MgSm2Si2 (#127), neutral magnesium monovacancy, in the magnesium-rich limit by ML-DFT-r2SCAN → energy of formation 1.96 eV
CaMn2N3 (Immm) by ML-DFT-r2SCAN → incompressibility 141 GPa
NaLaOS(101) slab (#129), from the bulk band edges by ML-DFT-HSE06 → valence band maximum below the vacuum level 5.04 eV
PtCu3Ti4(001) slab (#47) by ML-DFT-r2SCAN → surface energy γ 1.93 J m⁻²
Na2HgGeSe4 (I-4), (121) surface by ML-DFT-r2SCAN → surface energy γ 0.29 J m⁻²
a-Al2O3-Sc2O3-SiO2-SrO (16.1 mol% SiO2, 13.4 mol% Sc2O3 and 5.4 mol% SrO, balance Al2O3) by ML-DFT-r2SCAN (remark: a learned potential made the glass) → estimated band gap Eg including band-tail states 4.27 eV
Cu2TlRbSb2S6 (#103) by ML-DFT-HSE06 → enthalpy of formation -0.47 eV atom⁻¹
InCoCuGe2 (P-6m2) by ML-DFT-r2SCAN → shear modulus μ 45.1 GPa
MgLi2SiSe4 (#19) by ML-DFT-HSE06 → estimated energy band gap 3.70 eV
amorphous Al2O3/TiO2-doped SiO2 (14.9 mol% Al2O3 and 8 mol% TiO2) by ML-DFT-HSE06 (remark: a learned potential made the glass) → estimated band gap Eg including band-tail states 4.70 eV
Bi2IrBa (#63) by ML-DFT-r2SCAN → incompressibility 60 GPa
Ta3TeAt3Cl4 (P3m1) by ML-DFT-r2SCAN → high-frequency dielectric constant ε∞ (r2SCAN) 6.78
CdF3 (C2/c), temperature: 300 by ML-r2SCAN+rVV10 → Tr(κL)/3 of the isotopically pure material at room temperature (BTE, r2SCAN functional) 1.92 W/(m·K)
1T-TaS2–α-In2Se3 monolayer (tetrahedral In down) interface by ML-r2SCAN+rVV10 → unrelaxed work of separation W_sep 0.25 J m⁻²
F-43m BAs(110) on P4/nmm BiOF(001) by ML-r2SCAN+rVV10 with HSE06 band edges → hole barrier from BAs into BiOF 3.64 eV
CuInTe2 (I-42d), Sn on In's site, in the growth that favours it most by ML-r2SCAN+rVV10 with HSE06 band edges (remark: further charges may be stable) → formation energy with the Fermi level at midgap 0.57 eV
Au7Pt16CrMg21 (#143) by ML-DFT-r2SCAN → enthalpy of formation -0.75 eV atom⁻¹
interface of Si0.5Ge0.5 with Al0.1875Ga0.8125P0.5Sb0.5, pseudomorphic on Si0.75Ge0.25(001) by ML-HSE06 with spin–orbit coupling (remark: this method failed a lab check) → electron barrier from Si0.5Ge0.5 into Al0.1875Ga0.8125P0.5Sb0.5 0.16 eV
monolayer SnO on MoSi2(110) by ML-r2SCAN+rVV10 with HSE06 band edges (remark: this method failed a lab check) → electron Schottky barrier 1.62 eV
CoGaLaP4(010) slab (#2) by ML-DFT-r2SCAN → valence band maximum below the vacuum level 4.36 eV
CuTaMg4K2Se5S3 (#2), temperature: 300 by ML-DFT-r2SCAN → Tr(κL)/3 of the isotopically pure material at room temperature (BTE, r2SCAN functional) 0.82 W/(m·K)
CrB3 (P-6m2), (10-17) surface by ML-DFT-r2SCAN → surface energy γ 3.19 J m⁻²
NbGaSr2O6 (#87), magnesium incorporated on the gallium sublattice, at the chemical potential limit most favorable to the defect by ML-r2SCAN with HSE06 band edges (remark: further charges may be stable) → formation energy with the Fermi level at midgap -0.56 eV
amorphous Si72N25C3 at 2.216 g/cm³ by ML-r2SCAN+rVV10 (remark: a learned potential made the glass) → formation energy per atom (E_form) -0.18 eV atom⁻¹